crystal, symmetry, system, functional, remark, charge-state transition level (+1/0) referenced to the VBM [eV]
RaNb2O6, C2221, interstitial Nb, ML-r2SCAN with HSE06 band edges, further charges may be stable, 3.83
Na3GaP2, P21/c, Mn on Ga's site, ML-HSE06, further charges may be stable, 0.14